Compound & Space group & Method & Result \\
\hline
Sn10Am15GdO4 & I4/mcm, tetragonal & ML-r²SCAN & magnetization 1.558 T \\
K9As3P7 & Pnnm, orthorhombic & ML-r2SCAN+rVV10 & elastic tensor component C13 11 GPa \\